ML-r2SCAN predicts that RuSn on amorphous ZrO2 with 4.5 O/nm² between them (remark: a learned potential made the glass) has a unrelaxed work of separation of 2.16 J/m².
ML-r2SCAN predicts that the largely disordered CdZr/amorphous ZrO2 interface (remark: a learned potential made the glass) has a unrelaxed work of separation of 3.22 J/m².
ML-r2SCAN gives the Mo3Re/amorphous Al2O3 interface, with 7 O/nm² at the interface (remark: a learned potential made the glass) a unrelaxed work of separation of 2.00 J/m².
ML-r2SCAN predicts that the crystalline NbTaN2/amorphous HfSiO4 interface, with 4.5 O/nm² at the interface (remark: a learned potential made the glass) has a unrelaxed work of separation of 3.11 J/m².